Estimates for ideal, clean interfaces

ML-predicted r2SCAN+rVV10 run on P63/mmc Be(10-10) on P63mc AlN(11-20) (remark: this method failed a lab check: work of separation) finished: work of separation = 2.11 J/m²
ML-predicted r2SCAN+rVV10 run on TiAl(101) on N-ended MoN(11−20) (δ-MoN structure) (remark: this method has passed no lab check, and failed one on pairs that react) finished: work of separation = 3.54 J/m²
ML-predicted r2SCAN+rVV10 run on Ta(110) (Im-3m) deposited on Ca₂Si(100) (Pnma) (remark: this method failed a lab check: work of separation) finished: work of separation = 1.67 J/m²
ML-predicted r2SCAN+rVV10 run on KNdTe₂(10-14) (R-3m) deposited on Cu₃TaSe₄(110) (P-43m) finished: work of separation = 0.65 J/m²
ML-predicted r2SCAN+rVV10 run on MoP₂(010) (Cmc2₁) deposited on Zr₂Ni(101) (I4/mcm) finished: work of separation = 3.64 J/m²
ML-predicted r2SCAN+rVV10 run on YPt₂(111) (Fd-3m) deposited on Bi₂Se₃(0001) (R-3m) (remark: this method failed a lab check: work of separation) finished: work of separation = 1.97 J/m²
ML-predicted r2SCAN+rVV10 run on TeO₂(110) (P4₁2₁2) deposited on Zn₂V₂O₇(110) (C2/m) finished: work of separation = 0.76 J/m²
ML-predicted r2SCAN+rVV10 run on As₂Se₃(010) (P2₁/c) deposited on NaBr(100) (Fm-3m) finished: work of separation = 0.25 J/m²
ML-predicted r2SCAN+rVV10 run on Sr(111) on MoB2(01−12) (rhombohedral MoB2 structure) (remark: this method has passed no lab check, and failed one on pairs that react) finished: work of separation = 2.42 J/m²
ML-predicted r2SCAN+rVV10 run on Ta₂AlC(0001) (P6₃/mmc) deposited on TiRe(100) (Pm-3m) finished: work of separation = 5.96 J/m²
ML-predicted r2SCAN+rVV10 run on Be(0001) (P6₃/mmc) deposited on K(111) (Im-3m) finished: work of separation = 1.18 J/m²
ML-predicted r2SCAN+rVV10 run on ZrPtGe(001) (Pnma) deposited on CaAg(010) (Cmcm) finished: work of separation = 2.07 J/m²
ML-predicted r2SCAN+rVV10 run on Cd(0001) deposited on MgF₂(110) (remark: this method failed a lab check: a work of adhesion's change between two substrates) finished: work of separation = 0.35 J/m²
ML-predicted r2SCAN+rVV10 run on YPt₂(111) (Fd-3m) deposited on ZrIr₃(100) (Pm-3m) finished: work of separation = 4.7 J/m²
ML-predicted r2SCAN+rVV10 run on YB₄(100) (P4/mbm) deposited on Dy(0001) (P6₃/mmc) finished: work of separation = 2.99 J/m²
ML-predicted r2SCAN+rVV10 run on P63/mmc Co(0001) on Fm-3m BaO(100) (remark: this method failed a lab check: work of separation) finished: work of separation = 0.8 J/m²
ML-predicted r2SCAN+rVV10 run on MoSi₂(110) (I4/mmm) deposited on SrF₂(110) (Fm-3m) (remark: this method failed a lab check: work of separation) finished: work of separation = 0.7 J/m²
ML-predicted r2SCAN+rVV10 run on Ag₂F(10-10) (P-3m1) deposited on BeS(110) (F-43m) (remark: this method failed a lab check: work of separation) finished: work of separation = 1.09 J/m²
ML-predicted r2SCAN+rVV10 run on Ta₂B(101) (I4/mcm) deposited on Fe(110) (Im-3m) finished: work of separation = 4.57 J/m²
ML-predicted r2SCAN+rVV10 run on CoSn₂(100) (I4/mcm) deposited on MoTe₂(0001) (P6₃/mmc) (remark: this method failed a lab check: work of separation) finished: work of separation = 0.49 J/m²
ML-predicted r2SCAN+rVV10 run on AlInP₂(100) (P-4m2) [zincblende (110)] deposited on AuBr(001) (P4₂/ncm) finished: work of separation = 0.2 J/m²
ML-predicted r2SCAN+rVV10 run on La(111) deposited on HfSi(210) (remark: this method has passed no lab check, and failed one on pairs that react) finished: work of separation = 2.39 J/m²
ML-predicted r2SCAN+rVV10 run on LaPt₂(111) (Fd-3m) deposited on GaP(110) (F-43m) (remark: this method failed a lab check: work of separation) finished: work of separation = 1.99 J/m²
ML-predicted r2SCAN+rVV10 run on Cu(111) (Fm-3m) deposited on NbPd₃(112) (I4/mmm) finished: work of separation = 3.58 J/m²
ML-predicted r2SCAN+rVV10 run on SrSn(001) (Cmcm) deposited on TaAs₂(20-1) (C2/m) finished: work of separation = 1.47 J/m²
ML-predicted r2SCAN+rVV10 run on Zn(0001) (P6₃/mmc) deposited on Ag₂MoO₄(110) (Fd-3m) (remark: this method failed a lab check: work of separation) finished: work of separation = 1.14 J/m²
ML-predicted r2SCAN+rVV10 run on ZrTe(10-10) (P-6m2) deposited on Ni₂In₃(10-10) (P-3m1) finished: work of separation = 0.98 J/m²
ML-predicted r2SCAN+rVV10 run on Ta(110) (Im-3m) deposited on Pd₄Se(110) (P-42₁c) finished: work of separation = 5.02 J/m²
ML-predicted r2SCAN+rVV10 run on Co₂FeSi(111) (Fm-3m) deposited on La₂O₂Se(0001) (P-3m1) (remark: this method failed a lab check: work of separation) finished: work of separation = 2.39 J/m²
ML-predicted r2SCAN+rVV10 run on P6/mmm YCu5(10-10) on P63/mmc Re(0001) finished: work of separation = 3.5 J/m²
ML-predicted r2SCAN+rVV10 run on Ag(111) (Fm-3m) deposited on TaAs₂(10-1) (C2/m) finished: work of separation = 1.41 J/m²
ML-predicted r2SCAN+rVV10 run on Y₂BiO₂(001) (I4/mmm) deposited on YIr₂(110) (Fd-3m) finished: work of separation = 2.86 J/m²